Neural-network predictions for known or invented materials (not simulated directly):

ML-r2SCAN run on orthorhombic CaAl2Cu (space group Cmcm, no. 63) finished: bandwidth of hyperbolic dispersion = 0.000 eV
ML-r2SCAN run on rhombohedral HfNbNi2 (space group R-3m, no. 166) finished: bandwidth of hyperbolic dispersion = 0.000 eV
ML-r2SCAN run on tetragonal V4Mo3Pt (space group P4/mmm, no. 123) finished: bandwidth of hyperbolic dispersion = 0.000 eV
ML-r2SCAN run on tetragonal Ca2Pd9Ag (space group P4/mmm, no. 123) finished: bandwidth of hyperbolic dispersion = 0.000 eV
ML-r2SCAN run on orthorhombic SrPd3Si (space group Imma, no. 74) finished: bandwidth of hyperbolic dispersion = 0.000 eV
ML-r2SCAN run on tetragonal MgNb2Pd9 (space group I4/mmm, no. 139) finished: bandwidth of hyperbolic dispersion = 0.000 eV
ML-r2SCAN run on orthorhombic Ta2PtBi (space group Pmma, no. 51) finished: bandwidth of hyperbolic dispersion = 0.016 eV
ML-r2SCAN run on K3In9Ga2 (space group Immm) finished: bandwidth of hyperbolic dispersion = 0.000 eV